Rough figures, taken from calculations and perturbed at random.

According to approximate hybrid DFT (HSE06), the segregation energy (from the interior of Si) for interfacial F_i in GaP/Si(001) (areal density 1.69 × 10¹⁴ cm⁻²) equals about -0.43 eV.
The approximate DFT (r2SCAN) result for the segregation energy (from the interior of Ge) of substitutional Tl on Ge or Si sites at the Ge/Si0.25Ge0.75(001) interface (areal density 1.59 × 10¹⁴ cm⁻²) (remark: the alloy is an ordered stand-in) is about -0.02 eV.
Next is boron incorporated on aluminum, gallium or indium sites at the interface between In0.5Al0.5As and the In0.5Ga0.5As(001) substrate (areal density 1.44 × 10¹⁴ cm⁻²), where approximate DFT (r2SCAN) puts the segregation energy (from the interior of In0.5Al0.5As) at -0.1 eV.
The value we adopt for the approximate DFT (r2SCAN) segregation energy (from the interior of In0.25Ga0.75As) of Sn in place of Ga or In at the interface of In0.25Ga0.75As on GaAs(001) (0.78×10¹⁴ per cm²) is about 0.03 eV.
In approximate hybrid DFT (HSE06), the segregation energy (from the interior of In0.5Ga0.5P) associated with interfacial C occupying As or P lattice sites in the In0.5Ga0.5P/GaAs(001) heterostructure (areal density 1.56 × 10¹⁴ cm⁻²) is -0.17 eV.
Approximate DFT (r2SCAN) predicts the segregation energy (from the interior of Si0.75Ge0.25) for C substituting for Ge or Si at the Si0.75Ge0.25/Si(001) heterointerface (areal density 1.69 × 10¹⁴ cm⁻²) (remark: the alloy is an ordered stand-in) to be about -0.19 eV.
Approximate DFT (r2SCAN) | Al substituting for Ge or Si at the Si0.5Ge0.5/Si(001) heterointerface (areal density 0.84 × 10¹⁴ cm⁻²) (remark: the alloy is an ordered stand-in) | segregation energy (from the interior of Si0.5Ge0.5) | 0.04 eV
[approximate DFT (r2SCAN)] The segregation energy (from the interior of Ge) for Na in an interfacial interstitial site of the Ge-on-Si(110) heterostructure (areal density 0.8 × 10¹⁴ cm⁻²) is -0.06 eV.
With exchange and correlation described by approximate hybrid DFT (HSE06), the segregation energy (from the interior of Ge) for Br in an interfacial interstitial site of the Ge-on-Si(110) heterostructure (areal density 1.59 × 10¹⁴ cm⁻²) (remark: another sort of site lies lower) is 0.0 eV.
Our approximate DFT (r2SCAN) estimate of the segregation energy (from the interior of Al0.25Ga0.75N) for interfacial Fe occupying Al or Ga lattice sites in the Al0.25Ga0.75N/GaN(0001) heterostructure (areal density 2.85 × 10¹⁴ cm⁻²) is 0.0 eV.
The segregation energy (from the interior of Ge) for substitutional Tl on the Ge site at the GaAs/Ge(001) interface (areal density 1.55 × 10¹⁴ cm⁻²), according to approximate hybrid DFT (HSE06), is -0.6 eV.
With exchange and correlation described by approximate DFT (r2SCAN), the segregation energy (from the interior of In0.5Al0.5P) for interstitial Cu at the In0.5Al0.5P/In0.5Ga0.5P(001) interface (areal density 1.55 × 10¹⁴ cm⁻²) is about 0.1 eV.
For interfacial Sc occupying Al or In lattice sites in the In0.5Al0.5As/InP(001) heterostructure (areal density 0.72 × 10¹⁴ cm⁻²), approximate DFT (r2SCAN) gives the segregation energy (from the interior of InP) as 0.03 eV.
Next is the Si0.5Ge0.5/Ge(001) heterojunction with an interfacial Ge or Si atom replaced by Sb (areal density 1.55 × 10¹⁴ cm⁻²) (remark: the alloy is an ordered stand-in), where approximate hybrid DFT (HSE06) puts the segregation energy (from the interior of Si0.5Ge0.5) at about 0.10 eV.
